Approximate values from a learned model (not calculations):

Ca2GeO4(010) [Pnma] deposited on GdNbO4(010) [C2/c] was studied in ML-r²SCAN+rVV10 with HSE06 band edges (remark: 4f levels left out), where its valence band offset (film relative to the substrate) equals 0.4 eV. Pnma SrCaGe(001) on P-3m1 BaMg2P2(0001) was studied in ML-r²SCAN+rVV10 with HSE06 band edges, where its valence band offset (film relative to the substrate) equals 1.3 eV. Na2Se(110) [Fm-3m] deposited on MgTe2(100) [Pa-3] was studied in ML-r²SCAN+rVV10 with HSE06 band edges, where its valence band offset (film relative to the substrate) equals -1.1 eV. Within ML-r²SCAN+rVV10 with HSE06 band edges, MgGeN2(010) [Pna2_1] deposited on CuGaSe2(110) [I-42d] is found to have a valence band offset (film relative to the substrate) of -1.7 eV. ScPtSb(110) [F-43m] deposited on CaBr2(100) [Pnnm] was studied in ML-r²SCAN+rVV10 with HSE06 band edges, where its valence band offset (film relative to the substrate) equals 3.8 eV. Ag3PO4(110) [P-43n] deposited on KZnF3(100) [Pm-3m] was studied in ML-r²SCAN+rVV10 with HSE06 band edges, where its valence band offset (film relative to the substrate) equals 2.0 eV. Ia-3 Mg3P2(110) on P42/mnm SnO2(100) was studied in ML-r²SCAN+rVV10 with HSE06 band edges, where its valence band offset (film relative to the substrate) equals 2.6 eV. In4Sn3O12(001) [P-1] deposited on Te2O5(001) [P2_1] was studied in ML-r²SCAN+rVV10 with HSE06 band edges, where its valence band offset (film relative to the substrate) equals -0.2 eV. MoO3(100) [Pnma] deposited on BN(0001) [P6_3/mmc], fit 2 was studied in ML-r²SCAN+rVV10 with HSE06 band edges, where its valence band offset (film relative to the substrate) equals -2.2 eV. Within ML-r²SCAN+rVV10 with HSE06 band edges, P63mc GaN(11-20) on I4/mmm Sr3Ti2O7(001) is found to have a valence band offset (film relative to the substrate) of 1.9 eV. I-4 Cu2ZnGeTe4(001) on I-42d CuAlTe2(001) was studied in ML-r²SCAN+rVV10 with HSE06 band edges, where its valence band offset (film relative to the substrate) equals 0.4 eV. Within ML-r²SCAN+rVV10 with HSE06 band edges, InAs(110) [F-43m] deposited on YPO4(100) [I4_1/amd], fit 2 is found to have a valence band offset (film relative to the substrate) of 3.8 eV. Within ML-r²SCAN+rVV10 with HSE06 band edges, CaF2(110) [Fm-3m] deposited on RuSi(100) [P2_13] is found to have a valence band offset (film relative to the substrate) of -5.5 eV. Within ML-r²SCAN+rVV10 with HSE06 band edges, CsICl2(01-12) [R-3m] deposited on RbTmS2(10-14) [R-3m] (remark: 4f levels left out) is found to have a valence band offset (film relative to the substrate) of -1.5 eV. Pn-3m SiC2N4(110) on R3c LiTaO3(11-20) was studied in ML-r²SCAN+rVV10 with HSE06 band edges, where its valence band offset (film relative to the substrate) equals 1.2 eV. Within ML-r²SCAN+rVV10 with HSE06 band edges, Pm-3m RbCaF3(100) on I-42d CuInSe2(110) is found to have a valence band offset (film relative to the substrate) of -4.5 eV. Within ML-r²SCAN+rVV10 with HSE06 band edges, P2/c ScTaO4(110) on Fm-3m TmN(100) (remark: 4f levels left out) is found to have a valence band offset (film relative to the substrate) of -3.3 eV. Within ML-r²SCAN+rVV10 with HSE06 band edges, P42/mnm MgF2(100) on Ibam Ba2ZnAs2(110) is found to have a valence band offset (film relative to the substrate) of -7.2 eV. Within ML-r²SCAN+rVV10 with HSE06 band edges, ZnCl2(010) [Pna2_1] deposited on BaI2(100) [Pnma] is found to have a valence band offset (film relative to the substrate) of -1.9 eV. Within ML-r²SCAN+rVV10 with HSE06 band edges, P42/mnm MgF2(100) on P4/mmm K2PdCl4(001) is found to have a valence band offset (film relative to the substrate) of -6.1 eV. ZnF2(100) [P4_2/mnm] deposited on MgSiN2(100) [Pna2_1] was studied in ML-r²SCAN+rVV10 with HSE06 band edges, where its valence band offset (film relative to the substrate) equals -2.4 eV. RbAu(110) [Pm-3m] deposited on BiVO4(11-1) [C2/c] was studied in ML-r²SCAN+rVV10 with HSE06 band edges, where its valence band offset (film relative to the substrate) equals 2.6 eV. Within ML-r²SCAN+rVV10 with HSE06 band edges, F-43m VFeSb(110) on P63/mmc MoTe2(0001), fit 2 is found to have a valence band offset (film relative to the substrate) of 0.2 eV. Within ML-r²SCAN+rVV10 with HSE06 band edges, KrF2(101) [I4/mmm] deposited on ZnS(10-10) [P6_3mc] [4H polytype] is found to have a valence band offset (film relative to the substrate) of -2.2 eV.